This document contains no calculations or measurements, only machine-learned estimates of what each named method would give. Some random noise has been added.

Estimated binding energy (positive if they attract) (between neutral defects) for the Bi$_\text{Zr}$-F$_\text{i}$ associate in zircon (ZrSiO$_4$) (estimated HSE06): 3.8 eV.
Question: For one Au atom adsorbed on the sheet adjacent to the Ta_W substitutional defect in single-layer WS$_{2}$, what is the defect binding energy (pair and separate parts all uncharged, positive means bound) in estimated HSE06? Answer: 0.99 eV.
The value we adopt for the estimated HSE06 binding energy (positive if they attract) (between neutral defects) of the Bi-Cl pair (Bi_Zn–Cl_S) in zinc-blende ZnS is 1.0 eV.
Checked the estimated HSE06 binding energy (positive if they attract) (between neutral defects) for a Cl_{O}-Pt_{i} pair in bixbyite In2O3 (No. 206) and got about 0.3 eV.
The estimated HSE06 number for the E_bind (neutral pair from neutral constituents, energy cost of separating the pair) of the Br(S)-Sc(Mo) associate in 2H-molybdenum(IV) sulfide (P6₃/mmc) is 2.0 eV.
For the (Nb$_{\mathrm{i}}$ + Mo$_{\mathrm{i}}$) complex in o-HfO$_{2}$ (No. 29), the estimated HSE06 pair binding energy (isolated defects minus complex) for neutral defects is 1.5 eV.
In the estimated HSE06 description of a Sc self-interstitial neighboring Ag at the Sc position in cubic Sc2O3, the binding energy Eb for neutral pair from neutral constituents (energy cost of separating the pair) is 7.3 eV.
The estimated HSE06 result for the pair binding energy (neutral pair from neutral constituents, positive means attraction) of a Ca–C defect pair (Ca_Si–C_i) in ZrSiO4 (I41/amd, #141) is 5.0 eV.
Density functional theory with estimated HSE06 puts the binding energy (positive means attraction) for neutral defects for an interstitial Ti atom paired with Te incorporated on the O sublattice (Ti_{i}–Te_{O}) in C-type yttrium(III) oxide at 0.25 eV.
For a system consisting of beryllium replacing scandium paired with interstitial scandium (Be_Sc–Scᵢ) in cubic Sc₂O₃ (Ia3̄, cubic), the estimated HSE06 complex binding energy (neutral pair from neutral constituents, > 0 is attractive) is 7.3 eV.
Estimated binding energy (positive if they attract) (between neutral defects) for interstitial Nb adjacent to H replacing S ($\mathrm{Nb_{i}}$–$\mathrm{H_{S}}$) in 2H-WS$_2$ (estimated HSE06): 2.28 eV.
The table lists the estimated HSE06 binding energy (positive if they attract) (between neutral defects) for a Si dopant on a P site complexed with an interstitial Zn atom in InP (indium(III) phosphide) as about 1.5 eV.
